{"compound": "Sr3MnHf2O9", "space_group": "#164", "method": "ML-r²SCAN, quasi-harmonic to first order", "r²SCAN orientation-averaged coefficient of linear thermal expansion at room temperature [ppm/K]": 7.5}
{"compound": "BaCu2O3", "space_group": "#65", "system": "neutral V_Ba, Ba-rich limit", "method": "ML-r²SCAN", "formation energy [eV]": 7.07}
{"compound": "film of NdCd (100) on ZrGe2 (010)", "method": "ML-r²SCAN+rVV10", "remark": "this method failed a lab check", "work of separation per unit area [J m⁻²]": 3.44}
{"compound": "Ti2NiMnO6", "space_group": "#1", "system": "(001) slab", "method": "ML-r²SCAN+U", "specific surface energy [J m⁻²]": 1.13}
{"compound": "Sr3W gate electrode on a-ZrO2", "method": "ML-r²SCAN", "remark": "a learned potential made the glass", "unrelaxed Wad [J m⁻²]": 3.10}
{"compound": "BiAtAu5I6Cl3", "space_group": "C2/m", "method": "ML-r²SCAN+rVV10", "CBM effective mass [m_0]": 0.63}
{"compound": "Ba0.5Pb0.5SnO3/BaTiO3 heterojunction on PbSnO3(001)", "method": "an ML model of a dielectric-dependent hybrid+SOC", "remark": "this method failed a lab check", "valence band discontinuity ΔEv (positive if higher in Ba0.5Pb0.5SnO3) [eV]": -0.28}
{"compound": "R-3c Cr2O3(01-12) on Fm-3m HfO2(110)", "method": "ML-r²SCAN+rVV10 with HSE06 band edges", "valence band discontinuity ΔEv (positive if higher in Cr2O3) [eV]": 0.38}
{"compound": "KNa3Y4Hf8Te8O48", "space_group": "#147", "method": "ML-r²SCAN", "mh [m_0]": 10.9}
{"compound": "C16H28MnCl10O10", "space_group": "P-1", "method": "ML-r²SCAN+rVV10", "predicted band gap [eV]": 2.65}
{"compound": "Sr2ZnGe2OSe6", "space_group": "#113", "method": "ML-r²SCAN", "clamped-ion dielectric permittivity ε(∞)": 5.42}
{"compound": "MnAl2CrFe2", "space_group": "#107", "method": "ML-r²SCAN", "Drude plasma energy ħΩ_p [eV]": 2.73}